| Formula | Space group | Method | Plasma frequency [eV] |
|---|---|---|---|
| La₆SnAs₄ | Cmcm | ML-r2SCAN+rVV10 | 1.77 |